At the ML-HSE06 with spin–orbit coupling level, Si0.84375Ge0.15625/Si0.96875Ge0.03125 on Si0.25Ge0.75(001) (remark: this method failed a lab check) shows a conduction-band edge of Si0.96875Ge0.03125 above that of Si0.84375Ge0.15625 of -0.10 eV.

At the ML-HSE06 with spin–orbit coupling level, a ZnS/In0.1875Al0.5625Ga0.25As heterostructure, coherently strained to (110)-oriented GaAs (remark: this method failed a lab check) shows a conduction-band edge of In0.1875Al0.5625Ga0.25As above that of ZnS of 0.29 eV.

At the ML-HSE06 with spin–orbit coupling level, a Ge0.90625Si0.09375/Ga0.6875In0.3125As heterostructure, coherently strained to (001)-oriented GaAs (remark: this method failed a lab check) shows a conduction-band edge of In0.3125Ga0.6875As above that of Si0.09375Ge0.90625 of -0.28 eV.

According to ML-HSE06 with spin–orbit coupling, AlP/In0.4375Ga0.5625As0.8125Sb0.1875 on InP(001) (remark: this method failed a lab check) has a conduction-band edge of In0.4375Ga0.5625As0.8125Sb0.1875 above that of AlP of -0.16 eV.

At the ML-HSE06 with spin–orbit coupling level, In0.4375Al0.1875Ga0.375As/Cd0.1875Mg0.8125Se on InP(001) (remark: this method failed a lab check) shows a conduction-band edge of Cd0.1875Mg0.8125Se above that of In0.4375Al0.1875Ga0.375As of 0.55 eV.

At the ML-HSE06 with spin–orbit coupling level, a Cd0.4375Zn0.5625Se/InP0.3125As0.6875 heterostructure, coherently strained to (001)-oriented GaSb (remark: this method failed a lab check) shows a conduction-band edge of InAs0.6875P0.3125 above that of Zn0.5625Cd0.4375Se of -0.40 eV.

According to ML-HSE06 with spin–orbit coupling, a Cd0.5625Zn0.4375Se/Al0.6875In0.3125As heterostructure, coherently strained to (001)-oriented InP (remark: this method failed a lab check) has a conduction-band edge of In0.3125Al0.6875As above that of Zn0.4375Cd0.5625Se of 0.67 eV.

At the ML-HSE06 with spin–orbit coupling level, a Ga0.75Al0.25N/In0.125Al0.375Ga0.5N heterostructure, coherently strained to (0001)-oriented GaN (remark: this method failed a lab check) shows a conduction-band edge of In0.125Al0.375Ga0.5N above that of Al0.25Ga0.75N of -0.24 eV.

At the ML-HSE06 with spin–orbit coupling level, a Ge0.84375Si0.15625/Si0.1875Ge0.71875Sn0.09375 heterostructure, coherently strained to (001)-oriented Ge (remark: this method failed a lab check) shows a conduction-band edge of Si0.1875Ge0.71875Sn0.09375 above that of Si0.15625Ge0.84375 of 0.02 eV.

According to ML-HSE06 with spin–orbit coupling, a GaSb0.5As0.5/GaSb0.6875P0.3125 heterostructure, coherently strained to (001)-oriented InP (remark: this method failed a lab check) has a conduction-band edge of GaP0.3125Sb0.6875 above that of GaAs0.5Sb0.5 of 0.24 eV.

According to ML-HSE06 with spin–orbit coupling, Si0.6875Ge0.3125/Ge0.9375Sn0.0625 on Si0.75Ge0.25(110) (remark: this method failed a lab check) has a conduction-band edge of Ge0.9375Sn0.0625 above that of Si0.6875Ge0.3125 of -0.01 eV.

According to ML-HSE06 with spin–orbit coupling, a ZnTe/AlP heterostructure, coherently strained to (001)-oriented GaSb (remark: this method failed a lab check) has a conduction-band edge of AlP above that of ZnTe of -1.01 eV.

At the ML-HSE06 with spin–orbit coupling level, GaAs0.375P0.625/Ge on Ge(001) (remark: this method failed a lab check) shows a conduction-band edge of Ge above that of GaAs0.375P0.625 of -0.12 eV.

According to ML-HSE06 with spin–orbit coupling, a Ga0.9375In0.0625N/Al0.75In0.25N heterostructure, coherently strained to (0001)-oriented In0.125Ga0.875N (remark: this method failed a lab check) has a conduction-band edge of In0.25Al0.75N above that of In0.0625Ga0.9375N of 0.30 eV.

At the ML-HSE06 with spin–orbit coupling level, an Al0.875Ga0.125As0.3125Sb0.6875/Ga0.0625Al0.9375As heterostructure, coherently strained to (001)-oriented GaSb (remark: this method failed a lab check) shows a conduction-band edge of Al0.9375Ga0.0625As above that of Al0.875Ga0.125As0.3125Sb0.6875 of -0.43 eV.

At the ML-HSE06 with spin–orbit coupling level, a Ga/Ge0.75Si0.25 heterostructure, coherently strained to (001)-oriented InP (remark: this method failed a lab check) shows a conduction-band edge of Si0.25Ge0.75 above that of Ga of 0.04 eV.